Estimates for ideal, clean interfaces

[surrogate r2SCAN+rVV10] Tl(0001)/K2PtS2(001) interface (remark: this method failed a lab check: work of separation): work of separation = 0.43 J/m²
[surrogate r2SCAN+rVV10] HfMo2(100)/Sr3Ti2O7(001) interface (remark: this method failed a lab check: work of separation): work of separation = 2.44 J/m²